Approximate values from a learned model (not simulated directly):

A (11-20) slab of Dy3TeI7 [P3m1] was studied in ML-r²SCAN+rVV10, where its surface energy equals 0.3 J/m2.
Within ML-r²SCAN, a (10-1) slab of TiSc5As6 [C2/m] is found to have a surface energy of 0.7 J/m2.